{"formula": "non-crystalline SnO₂-Ga₂O₃-Al₂O₃ (molar ratio 75:15.6:9.4)", "xc": "ML-r2SCAN+rVV10", "remark": "a learned potential made the glass", "ΔEf [eV per atom]": -1.99}
{"formula": "Ca2Nb2O7", "sg": "P-1", "xc": "ML-r²SCAN", "heat of formation [eV per atom]": -3.16}
{"formula": "NaMg₂InTe₄", "sg": "I-42m, tetragonal", "xc": "ML-r²SCAN", "r2SCAN electronic dielectric constant": 5.42}
{"formula": "fcc In(1 1 0)", "xc": "ML-r²SCAN", "E_vac − EF [eV]": 3.95}
{"formula": "YCuO₂", "sg": "R-3m, rhombohedral", "case": "S on the O site (S_O)", "xc": "ML-HSE06", "remark": "further charges may be stable", "charge-state transition level (+/0) referenced to the VBM [eV]": 0.30}
{"formula": "non-crystalline Al₀.₄₁Mg₀.₃₆Y₀.₂₃O₀.₉₁N₀.₂₇", "xc": "ML-r2SCAN with HSE06's shift", "remark": "a learned potential made the glass; this method failed a lab check", "predicted Tauc band gap [eV]": 4.08}
{"formula": "non-crystalline TiO₂-ZrO₂-Bi₂O₃ (molar ratio 56.4:37.2:6.4)", "xc": "ML-r2SCAN with HSE06's shift", "remark": "a learned potential made the glass; this method failed a lab check", "predicted Tauc band gap [eV]": 3.98}
{"formula": "non-crystalline Se₃₅Te₃₅As₁₉Ge₁₁", "xc": "ML-r²SCAN", "remark": "a learned potential made the glass", "static dielectric constant ε0": 15.7}
{"formula": "yttrium dihydride/O-terminated diamond (110) contact", "xc": "ML-r²SCAN", "interfacial energy γ [J/m²]": -3.54}
{"formula": "Li₃HgSb₂Au(01-12)", "sg": "P-3m1, trigonal", "xc": "ML-r²SCAN", "surface energy σ [J/m²]": 0.35}
{"formula": "MgNiSb₂O₇", "sg": "P-1, triclinic", "xc": "ML-r2SCAN+U", "elastic shear modulus [GPa]": 89}
{"formula": "C₁₇H₁₅N₃OS", "sg": "P-1, triclinic", "xc": "ML-r2SCAN+rVV10", "predicted electronic band gap [eV]": 2.64}
{"formula": "ArRb₉Fe₃Sn₁₂(0 1 0)", "sg": "Pbca, orthorhombic", "xc": "ML-r²SCAN", "ionisation energy [eV]": 2.36}
{"formula": "TiMoCo₂Si₂", "sg": "P-4m2, tetragonal", "xc": "ML-DD-r2SCANH with spin-orbit coupling", "predicted electronic band gap [eV]": 0.60}
{"formula": "ordered InSe₀.₅S₀.₅(1 1 2)", "sg": "C2/c, monoclinic", "xc": "ML-r²SCAN", "surface energy σ [J/m²]": 0.29}
{"formula": "HfAs₂(10-11)", "sg": "P-3m1, trigonal", "xc": "ML-r²SCAN", "E_vac − EF [eV]": 4.84}
{"formula": "In0.625Ga0.375As/In0.4375Al0.5625As on GaSb(110)", "xc": "ML-HSE06 + SOC", "remark": "this method failed a lab check", "CBO (second layer relative to the first layer) [eV]": 0.57}
{"formula": "Be4SiN4", "sg": "P-43m", "case": "(100) surface, from the bulk band edges", "xc": "ML-HSE06", "ionisation energy [eV]": 6.27}
{"formula": "R-3 CrI3(0001) on R-3m Al4C3(0001)", "xc": "ML-r2SCAN+rVV10 with HSE06 band edges", "VBO (film relative to the substrate) [eV]": -0.69}
{"formula": "Ba₅B₃N₆(1 0 0)", "sg": "Im-3m, cubic", "xc": "ML-r²SCAN", "E_vac − EF [eV]": 2.19}
{"formula": "gallium (010)/lithium metasilicate (100) stack", "xc": "ML-r2SCAN+rVV10 with HSE06 band edges", "Schottky barrier to the conduction band [eV]": 4.09}
{"formula": "LaSbSe", "sg": "R-3m, rhombohedral", "xc": "ML-r2SCAN and r2SCAN+rVV10", "optical permittivity ε_opt": 11.8}
{"formula": "C2/m MgV2O6(001) on Cmcm KCuO2(110)", "xc": "ML-r2SCAN+rVV10 with HSE06 band edges", "VBO (film relative to the substrate) [eV]": -0.76}
{"formula": "β-Al₀.₇₅In₀.₂₅GaO₃/β-Al₁.₂₅In₀.₂₅Ga₀.₅O₃ heterojunction grown on β-Ga₂O₃(010)", "xc": "an ML model of a dielectric-dependent hybrid + SOC", "remark": "this method failed a lab check", "VBO (first layer relative to the second layer) [eV]": 0.15}
{"formula": "amorphous alumina with an antimony metal gate", "xc": "ML-r²SCAN", "remark": "a learned potential made the glass", "unrelaxed Wad [J/m²]": 0.23}
{"formula": "K₂CoMn₄O₁₄·2H₂O", "sg": "P-1, triclinic", "xc": "ML-HSE06", "optical permittivity ε_opt": 3.89}
{"formula": "Aurivillius-phase Bi₂W₂O₉", "sg": "Pbcn, orthorhombic", "case": "H at an interstitial site (Hᵢ), growth conditions most conducive to defect formation", "xc": "ML-r2SCAN with HSE06 band edges", "remark": "further charges may be stable", "energy of defect formation with the Fermi level at the gap centre [eV]": -0.30}
{"formula": "InAs0.125P0.4375Sb0.4375/In0.75Al0.25As0.5P0.5 on InP(001)", "xc": "ML-HSE06 + SOC", "remark": "this method failed a lab check", "CBO (second layer relative to the first layer) [eV]": 0.14}
{"formula": "YAlGaSe", "sg": "R3m, rhombohedral", "xc": "ML-HSE06 with spin-orbit coupling", "predicted electronic band gap [eV]": 0.00}
{"formula": "Sc₃CoSnGeSe", "sg": "Pm-3m, cubic", "case": "vacancy-mediated Sc self-diffusion, path: the easiest", "xc": "ML-r2SCAN on a learned potential's paths", "migration energy barrier [eV]": 1.27}
{"formula": "Mg₉Cr₃FeNi₅Te₈O₁₂", "sg": "P-1, triclinic", "xc": "ML-r2SCAN+U", "remark": "without LO-TO splitting", "maximum zone-center phonon frequency (no LO-TO splitting) [cm-1]": 599}
{"formula": "Sr₃NBr₃(0 0 1)", "sg": "P2₁/m, monoclinic", "xc": "ML-r2SCAN+rVV10", "ionisation energy [eV]": 4.90}